Neural-network predictions for real and hypothetical materials (not calculations):

| crystal | space group | system | method | remark | result |
|---|---|---|---|---|---|
| orthorhombic aluminum molybdate | - | bismuth replacing oxygen | ML-r²SCAN with HSE06 band edges | further charges may be stable | transition level above valence band (+1/0) 3.52 eV |
| Mo<sub>2</sub>Os<sub>5</sub> | C2/c | (11-1)-oriented surface | ML-r2SCAN meta-GGA | - | work function 4.66 eV |
| Ca<sub>2</sub>Y<sub>2</sub>Zr<sub>3</sub>As<sub>5</sub>S<sub>3</sub> | P6<sub>3</sub>/m | (10-10)-oriented surface | ML-r2SCAN meta-GGA | - | surface energy 0.81 J/m2 |
| amorphous Ge–Sb–Te–Se (33 at.% Ge, 7 at.% Sb, 52 at.% Te and 8 at.% Se) | - | - | ML-r²SCAN with HSE06's shift | a learned potential made the glass; this method failed a lab check | estimated Tauc gap 0.52 eV |
| MnMo2O5 | R32 | - | ML-r²SCAN+U | - | mean electron effective mass 4.3 m_e |
| tin | I4<sub>1</sub>/amd | isolated Zr solute atom | ML-r2SCAN meta-GGA | - | heat of solution from its element 0.24 eV |
| Sr5GeP2 | P21/c | - | ML-r2SCAN meta-GGA | - | estimated band gap 0.52 eV |
| amorphous Fe–Co–P (52 at.% Fe, 22 at.% Co and 26 at.% P) | - | - | ML-r2SCAN meta-GGA | a learned potential made the glass | density 7.23 g/cm³ |
| Rb3BiO | P1 | - | ML-r2SCAN meta-GGA | - | shear modulus 5.2 GPa |
| GaNbO4 | C2/m | interstitial Nb | ML-r²SCAN with HSE06 band edges | further charges may be stable | transition level above valence band (0/-1) 4.44 eV |
| C<sub>6</sub>H<sub>12</sub>Cl<sub>4</sub>N<sub>2</sub>O<sub>2</sub>Sn | P-1 | - | ML-r2SCAN meta-GGA | - | static dielectric constant 4.75 |
| BaTiTe3 | P-1 | - | ML-r²SCAN+rVV10 | - | bulk modulus 28.9 GPa |
| FeGaRh2O6 | Pmmn | at 300 K | ML-r²SCAN+U | - | isotopically pure lattice thermal conductivity 21.4 W/(m K) |
| Ra6Sr8MoO17 | Pbcn | - | ML-r2SCAN meta-GGA | - | bulk modulus 81 GPa |
| single-layer ZrSe<sub>3</sub>/Pt<sub>3</sub>Sn(111) interface | - | - | ML-r²SCAN+rVV10 with HSE06 band edges | this method failed a lab check | electron barrier 0.29 eV |
| CdP2 | I4122 | temperature: 300 | ML-r²SCAN+rVV10 | - | mean lattice thermal conductivity with one isotope of each element at 300 K by the Boltzmann equation in r2SCAN 5.6 W/(m K) |
| Tl(0001)/O-ended delafossite-type PdCoO<sub>2</sub>(0001) stack | - | - | ML-r²SCAN+rVV10 | this method failed a lab check | work of separation 2.12 J/m² |
| Zr<sub>2</sub>TaNbFe<sub>2</sub>O<sub>12</sub> | P312 | - | ML-r²SCAN+U | - | hole mass 3.20 m_e |
| CaLa2SnO6 | Cc | - | an ML model of an optimally tuned hybrid with spin-orbit coupling | - | estimated band gap 6.30 eV |
| amorphous In–W–Se (20 at.% In, 16 at.% W and 64 at.% Se) | - | - | ML-r²SCAN with HSE06's shift | a learned potential made the glass; this method failed a lab check | estimated Tauc gap 1.50 eV |
| SrPbTeO6 | P312 | - | ML-r2SCAN meta-GGA | - | mean lattice thermal conductivity with one isotope of each element at 300 K by the Boltzmann equation in r2SCAN 5.4 W/(m K) |
| amorphous Ge–Te–Se (11 at.% Ge, 18 at.% Te and 71 at.% Se) | - | - | ML-r²SCAN+rVV10 | a learned potential made the glass | Young's modulus 14.2 GPa |
| NaTlHfCl<sub>6</sub> | P-31c | - | ML-r²SCAN+rVV10 | - | estimated band gap 3.75 eV |
| Zr<sub>2</sub>Nb<sub>2</sub>Co<sub>5</sub>Ge<sub>7</sub>C<sub>3</sub> | P3m1 | (11-20)-oriented surface | ML-r2SCAN meta-GGA | - | surface energy 1.82 J/m2 |
| Mg<sub>2</sub>NbCu<sub>3</sub>Ge<sub>4</sub> | P-42m | - | ML-HSEsol | - | formation energy -0.13 eV/atom |
| MoNi3 on c-BN(110) | - | - | ML-r²SCAN with HSE06 band edges | this method failed a lab check | electron barrier 3.02 eV |
| Co<sub>3</sub>NiCu<sub>6</sub> | R3m | (11-20)-oriented surface | ML-r2SCAN meta-GGA | - | work function 4.78 eV |
| tin dioxide | P2<sub>1</sub>/c | (100)-oriented surface | ML-r²SCAN+rVV10 | - | ionization energy 7.87 eV |
| MgB<sub>4</sub>(001) (Pnma)/Ga<sub>2</sub>O<sub>3</sub>(100) (C2/m) interface, fit 2 | - | - | ML-r²SCAN+rVV10 | this method failed a lab check | work of separation 1.42 J/m² |
| Y<sub>2</sub>Sc<sub>2</sub>C<sub>3</sub> | C2/m | (110)-oriented surface | ML-DFT (PBEsol) | - | surface energy 1.42 J/m2 |
| K<sub>2</sub>Ni<sub>3</sub>F<sub>8</sub> | P2<sub>1</sub>/c | - | ML-r²SCAN+U | - | hole mass 18.0 m_e |
| CaLaRhGa | Amm2 | - | ML-r2SCAN meta-GGA | - | formation energy -0.64 eV/atom |